Formula & Space group & Functional & ΣI_IR [km/mol] \\
\hline
RbIn(CO$_3$)$_2$ & C2/c, #15 & ML-r2SCAN & 7434 \\